These calculated values have been blurred a little, so none is exact.

The entry for the point defect Ti(Al) in AlN (aluminum nitride) records the approximate hybrid DFT (HSE06) transition level above valence band (+1/0) as 3.92 eV.
Property: work of separation; system: BaCu2O2(001) [I41/amd] on an AlP(110) [F-43m] substrate; approximate r2SCAN+rVV10 value: about 1.3 J/m².
Based on approximate r2SCAN (VASP, relaxed), the segregation energy from the bulk for the selenium atom replacing silicon at film site 3, with 6 titanium and 1 silicon neighbours, in wide sample 8 of an amorphous Ti0.50Si0.50 contact to silicon is estimated at about -2.70 eV.
Estimated partition energy (inside Ge less inside Si) for Mg in place of Ge or Si at the interface of Ge on Si(111) (1.95×10¹⁴ per cm²) (approximate DFT (r2SCAN)): about -1.0 eV.
The valence offset (film less substrate) that approximate r2SCAN+rVV10 with HSE06 band edges assigns to a Ba3Nb2O8(0001) [R-3m]/AlN(10-10) [P63mc] junction is -4.2 eV.
Density functional theory with approximate PBE0 puts the binding energy (positive if they attract) (Y_Al(0) + v_O(+1) → Y_Al–v_O(+1)) for Y(Al)–v(O) in alpha-Al2O3 at about 0.74 eV.
Estimated migration barrier (in all three dimensions) for calcium hopping between interstitial positions in bixbyite Sc2O3 (+2 charge state) (approximate DFT (r2SCAN)): about 2.2 eV.
According to approximate r2SCAN+rVV10 with HSE06 band edges, the conduction offset (film less substrate) for a Sc2O3(100) [Ia-3]/BP(100) [F-43m] junction equals about -0.89 eV.
The transition level above valence band (0/-1) obtained with approximate PBE0 for C on O's site next to Sr on Hf's site in HfZrO4 (Pc, an ordered alloy) is about 3.8 eV.
The approximate DFT (r2SCAN) upper bound on the migration barrier (in all three dimensions) for titanium hopping between interstitial positions in ZnO (zinc oxide) (+4 charge state) (remark: In r2SCAN a form with the displaced host atom further from the guest, or the host further rearranged, lies up to 0.5 eV below the lowest compact form) is 1.51 eV.
The approximate DFT (r2SCAN) data give the lowest energy found relative to the nearest pair (charge 0, 4.37 Å apart) for B(Al)–Y(Al) in AlN (aluminum nitride) as 0.6 eV.
We consider v(O)–v(Ti) in tetragonal SrTiO3 (remark: sensitive to the host's soft mode; the perfect host can distort, which the reference lacks; the host may rearrange around v_O–v_Ti(0); the host may rearrange around v_Ti(0); v_Ti can rearrange into a lower defect), for which the approximate hybrid DFT (HSE06) binding energy (positive if they attract) (between neutral defects) is 5.0 eV.
The entry for the silicon–vacancy pair moving on the yttrium sublattice in rhombohedral YOF (-2 charge state) records the approximate hybrid DFT (HSE06) migration barrier (within the (0 0 1) plane) as 2.86 eV.
Modelling Zn replacing Ge or Si at the interface between Ge and the Si(001) substrate (0.84×10¹⁴ cm⁻²) with approximate DFT (r2SCAN), one finds that the segregation energy (from the interior of Si) is about -0.78 eV.
